Estimates, from a fitted model

For each compound: ML-estimated static dielectric constant; ML-estimated Debye θ [K]
Nb2SmCsO7 | 59 365
SrAs3O8 | 9.8 405
Ba4SrTa4S2.25O12.75 | 32.4 332
Sr2Pt0.9Ni0.1O8H8 | 9.6 354
Nb4CdO11 | 39.8 413
V4Mg3Ca2O15 | 9.6 501
ZrSrGe3O9 | 9.9 430
Rb2TiO3 | 9.9 282
PbZrLa2O6 | 57 336
Ca2TbNbGd0.0173Pr0.0007O6.036 | 27.8 492
SmSr3PO3 | 18.2 352
ZnB2O4 (I-42d) | 6.8 774
HoTiNbO6 | 25.6 481
FeYAsO | 23.6 340
TbRb3Si2O7 | 8.5 357
CdBa2Si2O7 | 9.8 370